ML estimates for materials that may not exist (not simulated directly)

ML-HSE06+SOC predicts that In₀.₁₈₇₅Ga₀.₈₁₂₅Sb/CdSe₀.₉₃₇₅Te₀.₀₆₂₅ (substrate: GaSb(001)) (remark: this method failed a lab check) has a CBM of the second layer relative to the first layer of -0.5 eV. ML-r2SCAN meta-GGA predicts that TmSc₃O₆ (P1̄) has a me* of 1.8 m0. ML-r2SCAN on a learned potential's paths gives diffusion of interstitial barium in benitoite-type BaSi₄O₉ (ion charge: 2, path: the easiest) a barrier height for migration of 3.6 eV. ML-r2SCAN meta-GGA gives the (010) face of Zn₃(SO₄)₂(MoO₄) (Cmcm) an ionization potential (IP) of 7.9 eV. ML-r2SCAN+rVV10 predicts that the BaWO₄ (101) (I4₁/a)/ZnSiN₂ (120) (Pna2₁) interface, lattice match 3 (remark: this method failed a lab check) has an interface separation energy of 1.2 J/m^2. ML-r2SCAN meta-GGA gives Sc₃PdPt₂Zn₃ (P6̄2m) an intraband plasma frequency of 4.0 eV. ML-r2SCAN+rVV10 with HSE06 band edges predicts that Au (001) deposited on CaF₂ (110) has an n-type Schottky barrier of 5.3 eV. ML-r2SCAN+D3 predicts that a-As₂₇Ge₂₉Si₁₄Te₂₆Se₄ (remark: a learned potential made the glass) has a formation energy per atom of 0.1 eV atom⁻¹.